Estimates for ideal, clean interfaces

1. Fm-3m PbS(111) on Fd-3m C(111): estimated r2SCAN+rVV10 work of separation (WoS) 1.14 J/m²
2. tantalum dioxide (101) covered by titanium aluminide (101): estimated r2SCAN+rVV10 work of separation (WoS) 3.25 J/m²
3. magnesium oxide (100) covered by FeNi(001): estimated r2SCAN+rVV10 (remark: this method failed a lab check: work of separation) work of separation (WoS) 1.41 J/m²
4. Pm-3m AuZn(111) on Im-3m W(110): estimated r2SCAN+rVV10 work of separation (WoS) 3.53 J/m²
5. interface between gold(111) and lithium aluminate (100) (γ-LiAlO2 structure): estimated r2SCAN+rVV10 (remark: this method failed a lab check: a work of adhesion's change between two substrates) interfacial cleavage energy 0.52 J/m²
6. neodymium disulfide (100) covered by calcium(110): estimated r2SCAN+rVV10 (remark: this method failed a lab check: work of separation) work of separation (WoS) 1.38 J/m²
7. PdCu3(100) covered by molybdenum mononitride (10-10): estimated r2SCAN+rVV10 work of separation (WoS) 3.06 J/m²
8. interface between zinc(0001) and diniobium carbide (0001) (anti-CdI2 structure): estimated r2SCAN+rVV10 (remark: this method has passed no lab check, and failed one on pairs that react) interfacial cleavage energy 3.39 J/m²
9. zinc metasilicate (100) covered by HfMo2(111): estimated r2SCAN+rVV10 (remark: this method failed a lab check: work of separation) work of separation (WoS) 3.55 J/m²
10. interface between yttrium(0001) and Ti-terminated pentatitanium trisilicide (10−11) (Mn5Si3 structure): estimated r2SCAN+rVV10 (remark: this method has passed no lab check, and failed one on pairs that react) interfacial cleavage energy 2.84 J/m²
11. strontium cyanamide (01-12) covered by δ-NbN(100): estimated r2SCAN+rVV10 (remark: this method failed a lab check: work of separation) work of separation (WoS) 0.98 J/m²
12. cobalt monoboride (210) covered by lithium(110): estimated r2SCAN+rVV10 work of separation (WoS) 2.61 J/m²
13. Pm-3m TiTc(111) on Fm-3m PtSn2(111): estimated r2SCAN+rVV10 work of separation (WoS) 4.07 J/m²
14. BaMg2Bi2(10-11) covered by copper gallium sulfide (101): estimated r2SCAN+rVV10 work of separation (WoS) 0.73 J/m²
15. tetragonal hafnium oxide (101) covered by Nb3B4(101): estimated r2SCAN+rVV10 (remark: this method failed a lab check: work of separation) work of separation (WoS) 2.44 J/m²
16. indium monotelluride (100) covered by aluminum(111): estimated r2SCAN+rVV10 work of separation (WoS) 0.81 J/m²